Rough figures, taken from calculations and perturbed at random

## rutile GeO2 [P42/mnm], N occupying one O site and Ga at a site normally held by Ge on neighbouring sites
approximate HSE06 results
binding energy (positive if they attract) (Fermi level at the conduction band's bottom): -0.98 eV

## ferroelectric orthorhombic HfO2, Sr on the Hf site beside La in place of one Hf atom
approximate HSE06 results
transition level below conduction band (-1/-3): 4.36 eV

## wurtzite AlN [P63mc], Li substituting for Al next to Sc replacing an Al atom
approximate HSE06 results
CBM-referenced depth of ε(+1/0): 4.83 eV

## HfZrO4 [Pc], Ta on the Hf sublattice and C on the O sublattice on neighbouring sites, an ordered alloy
approximate HSE06 results
charge-neutral pair binding energy: 2.09 eV

## alpha-quartz SiO2 [P3221], Ga in place of one Si atom paired with interstitial K
approximate HSE06 results
binding energy (positive if they attract) (Ga_Si(0) + K_i(+1) → Ga_Si–K_i(+1)): 0.74 eV

## beta-Ga2O3, V_O vacancy next to a H_i interstitial
approximate HSE06 results
remark: the atom fills the vacancy
binding energy in the neutral charge state: 0.72 eV

## wurtzite GaN, C on Ga's site next to Mg on Ga's site
approximate HSE06 results
neutral complex dissociation energy: 3.25 eV

## 4H-silicon carbide, Cl-on-C substitution adjacent to a vanadium-on-Si substitution
approximate HSE06 hybrid DFT results
binding energy E_b (energy released on pairing) for Cl_{C}^•• + vanadium_{Si}′ → (Cl_{C}–vanadium_{Si})^•: 2.35 eV

## monoclinic ZrO2, interstitial F and Ge substituting for Zr on neighbouring sites
approximate HSE06 results
remark: Ge_Zr–F_i can rearrange into a lower defect
0/-1 level, VBM-referenced: 2.47 eV